Machine-learning estimates for known or invented materials:

When SiAgSb in I4cm is calculated with ML-r²SCAN, the estimated energy gap is 0.0 eV.
We ran ML-r²SCAN on intermetallic Ba₄SrInGa₅ in P6̄m2 and found that its estimated energy gap is 0.0 eV.
When Mn₁₀Si₉LaN₂₀ in I4̄ is calculated with ML-r²SCAN, the estimated energy gap is 0.0 eV.
We ran ML-r2SCAN+U on aluminum titanium vanadium oxide (AlTi₂VO₆) in P1 and found that its estimated energy gap is 0.8 eV.